Machine-learning estimates, not calculations

zinc-blende InP, cadmium substituting for indium next to gallium replacing a phosphorus atom | surrogate HSE06 | binding energy of the neutral pair 1.29 eV
o-HfO2 [Pca21], Cu at a site normally held by Hf as a nearest neighbour of the La_Hf substitutional defect | ML-HSE06 | equilibrium binding energy at the conduction band's bottom -0.04 eV
wurtzite AlN, nearest-neighbor pair of carbon on the aluminum site and a C_Al substitution | ML-predicted HSE06 | pair binding energy at total charge -4 2.71 eV
wurtzite GaN, Fe_Ga-Ni_i pair | ML-estimated HSE06 | binding energy when E_F lies at mid-gap 0.48 eV
diamond cubic silicon, Se on a lattice site paired with vanadium on a lattice site | estimated HSE06 | binding energy (positive if they attract) (Se_Si(0) + vanadium_Si(0) → Se_Si–vanadium_Si(0)) 1.42 eV
zinc-blende GaP [F-43m], V_P vacancy beside tin on the gallium site | ML-estimated HSE06 | binding energy (positive if they attract) (Sn_Ga(+1) + v_P(-3) → Sn_Ga–v_P(-2)) 1.91 eV
alpha-Al2O3 [R-3c], tin substituting for aluminum next to a vacancy on the oxygen site | ML-predicted HSE06 | binding energy in the neutral charge state 2.37 eV
beta-SiC, complex of germanium on the silicon site and oxygen replacing a silicon atom | surrogate HSE06 | binding energy of the complex formed via Ge_Si(0) + O_Si(+1) → Ge_Si–O_Si(+1) 0.13 eV
cuprite Cu2O, nearest-neighbour pair of Na occupying one Cu site and a single C atom replacing O | surrogate HSE06 | binding energy of the complex formed via C_O(0) + Na_Cu(0) → C_O–Na_Cu(0) -0.16 eV
rutile TiO2, manganese substituting for titanium beside a fluorine atom occupying an oxygen site | ML-predicted HSE06 | complex binding energy for total charge +3 -0.15 eV
diamond-cubic Ge, complex of substitutional carbon on the germanium sublattice and a Sb_Ge substitution | ML-predicted HSE06 | binding energy associated with C_Ge(0) + Sb_Ge(+1) + e⁻ → C_Ge–Sb_Ge(0) 0.06 eV
bulk 2H-WS2, vacancy on the S sublattice with an extra Fe atom between lattice sites as its nearest neighbour | ML-predicted HSE06 | binding energy when E_F lies at mid-gap 1.5 eV
A-type La2O3, Al_La-Re_La pair | ML-estimated HSE06 | binding energy associated with Al_La(-1) + Re_La(-3) → Al_La–Re_La(-4) 0.24 eV
In0.5Ga0.5As, with In and Ga in alternate (001) planes (the real alloy is mostly random), nearest-neighbour pair of Mg on the Ga sublattice and a single Ga interstitial | ML-estimated HSE06 | charge-conserving binding energy for Mg_Ga(-1) + Ga_i(+3) → Mg_Ga–Ga_i(+2) 1.46 eV
tetragonal SrTiO3, Zn_Ti-Zr_Ti pair | ML-predicted HSE06 | binding energy of the 0 complex 0.03 eV
rhombohedral LaAlO3 [R-3c], N on the O sublattice paired with Cu on the La sublattice at nearest-neighbour distance | surrogate HSE06 | binding energy when E_F lies at the conduction band's bottom 0.04 eV
α-quartz SiO2 [P3221], V_O-C_i pair | ML-HSE06 | pair binding energy (v_O(0) + C_i(-1) → v_O–C_i(-1)) 2.32 eV
monoclinic ZrO2, nearest-neighbor pair of a vacant Zr site and a V_O vacancy | surrogate HSE06 | pair binding energy for a Fermi level at the host's own trapped hole's level 1.03 eV
MgO [Fm-3m], C on O's site next to Y on Mg's site | ML-predicted HSE06 | binding energy (positive if they attract) (C_O(+6) + Y_Mg(+1) → C_O–Y_Mg(+7)) -2.69 eV
InGaZnO4 [P2/m], one As atom in place of a host Zn atom adjacent to the W-on-Ga substitution, an ordered alloy | surrogate HSE06 | neutral complex dissociation energy -0.04 eV
hexagonal BN, nearest-neighbor pair of Lu in place of one B atom and Cd in place of one B atom | surrogate HSE06 | neutral binding energy 0.97 eV
B3 AlAs, Sn substituting for Al and one Li atom in an interstitial position side by side | ML-estimated HSE06 | energy released by the reaction Sn_Al(+1) + Li_i(+1) + 2 e⁻ → Sn_Al–Li_i(0) 0.13 eV
zinc-blende CdTe, vacancy on the Te sublattice adjacent to the Ni interstitial | estimated HSE06 | neutral-state association energy 0.58 eV
wurtzite ZnO, N_O-Cu_i pair | ML-HSE06 | fixed-charge binding energy (q = +1) 0.97 eV